Estimated by a model fitted to DFT

- Pt (111)/BeAl2O4 (101): estimated r2SCAN+rVV10 (remark: this method failed a lab check: a work of adhesion's change between two substrates) work of separation 1.4 J/m²
- Pm-3m KHgF3(100) on P63mc GaN(10-10): estimated r2SCAN+rVV10 work of separation 2.4 J/m²